The following values are all machine-learning estimates of the named functional's results, rather than calculations or measurements. Some random noise has been added.

Estimated binding energy (positive if they attract) (between neutral defects) for F on Si's site next to Nb on Si's site in diamond cubic Si (Fd-3m) (ML-predicted DFT-HSE06): 2.75 eV.
The ML-predicted DFT-HSE06 functional places the binding energy Eb for neutral pair from neutral constituents (energy released on pairing) for an O–Sr defect pair (O_i–Sr_In) in monoclinic ZnGaInO4 (No. 10, compositionally ordered alloy) at about -0.1 eV.
Next is Be at a site normally held by Si in the interfacial region of Cr3Ge/SiGe(001) (remark: an idealized interface), where ML-predicted DFT-r2SCAN puts the interface segregation energy at -0.9 eV.
In the case of the vacancy-dopant cluster Bi2Te2V in diamond-cubic Ge, the total association energy (energy released when the vacancy and all dopants come together, all species neutral) from ML-predicted DFT-HSE06 is about 7.71 eV.
Q: What is the ML-predicted DFT-r2SCAN relaxed separation energy per unit area for ε-TaN-type TaN(11-20) coated with NiAl(110), with 9.6 atoms/nm² of Zr at the boundary (remark: not checked against measurements)? A: 3.1 J m-2.
What does ML-predicted r2SCAN+rVV10 give for the work of separation of Re(0001) on PdSi(011) with O at a dose of 8.9e14 cm^-2 between them (remark: this method has passed no lab check, and failed one on pairs that react)? 1.42 J m-2.
Applied to a vacancy with two As on neighbouring lattice sites in diamond cubic Si (Fd-3m), ML-predicted DFT-HSE06 gives the total neutral-cluster binding energy as 3.4 eV.
